Estimated by a model fitted to DFT

surrogate hybrid DFT (HSE06) run on α-Al2O3, K in an interstitial position paired with substitutional N on the O site finished: binding energy (positive if they attract) (N_O(+3) + K_i(+1) → N_O–K_i(+4)) = -0.84 eV
estimated hybrid DFT (HSE06) run on zircon (ZrSiO4), substitutional W on the Si site paired with substitutional Be on the Zr site finished: binding energy (positive if they attract) (Fermi level at the valence band's top) = 0.01 eV
surrogate hybrid DFT (HSE06) run on hexagonal La2O3 [P-3m1], substitutional Ti on the La site paired with substitutional Ta on the La site (remark: shallow levels aren't counted) finished: transition level below conduction band (+2/+1) = 1.16 eV
ML-predicted hybrid DFT (HSE06) run on diamond cubic Si [Fd-3m], substitutional S paired with substitutional Ag finished: binding energy (positive if they attract) (Fermi level at mid-gap) = 2.09 eV